Estimates for ideal, clean interfaces

Calculations on the MgBe₂N₂(0001) [P-3m1]/GaGeTe(0001) [R-3m] interface with ML-predicted r²SCAN+rVV10 yield a work of separation (WoS) of 0.28 J m-2. Calculations on the SrGa₄(101) [I4/mmm]/Ca₂ZnN₂(001) [I4/mmm] interface with ML-predicted r²SCAN+rVV10 (remark: this method failed a lab check: work of separation) yield a work of separation (WoS) of 1.2 J m-2. Calculations on the Pt₂Ge₃(100) [Pnma]/Pr₂O₂Te(101) [I4/mmm] interface with ML-predicted r²SCAN+rVV10 (remark: this method failed a lab check: work of separation) yield a work of separation (WoS) of 1.21 J m-2. Calculations on the Y₂C(0001) [R-3m]/Al(100) [Fm-3m] interface with ML-predicted r²SCAN+rVV10 yield a work of separation (WoS) of 2.46 J m-2. With ML-predicted r²SCAN+rVV10, we obtain for the CsICl₂(11-20) [R-3m]/LaOCl(001) [P4/nmm] interface a work of separation (WoS) of 0.17 J m-2. With ML-predicted r²SCAN+rVV10, we obtain for Sc(0001) on top of WSi-terminated W5Si3-type W₅Si₃(110) (remark: this method has passed no lab check, and failed one on pairs that react) an interfacial cleavage energy of 3.98 J m-2. Calculations on the Zr(0001) [P6₃/mmc]/GaSe(0001) [P-6m2] interface with ML-predicted r²SCAN+rVV10 (remark: this method failed a lab check: work of separation) yield a work of separation (WoS) of 1.35 J m-2. With ML-predicted r²SCAN+rVV10, we obtain for Al₃Sc(111) on top of lithium niobate-type LiNbO₃(11−20) (remark: this method failed a lab check: a work of adhesion's change between two substrates) an interfacial cleavage energy of 1.53 J m-2. With ML-predicted r²SCAN+rVV10, we obtain for La(001) on top of rutile-type IrO₂(101) (remark: this method has passed no lab check, and failed one on pairs that react) an interfacial cleavage energy of 4.96 J m-2. With ML-predicted r²SCAN+rVV10, we obtain for P-6m2 MoP(10-11) on Im-3m Na(110) a work of separation (WoS) of 1.41 J m-2. Calculations on the NdMg₂(111) [Fd-3m]/TiRu(100) [Pm-3m] interface with ML-predicted r²SCAN+rVV10 yield a work of separation (WoS) of 3.66 J m-2. With ML-predicted r²SCAN+rVV10, we obtain for the Cu(111) [Fm-3m]/InGaO₃(0001) [P6₃/mmc] interface (remark: this method failed a lab check: work of separation) a work of separation (WoS) of 1.12 J m-2.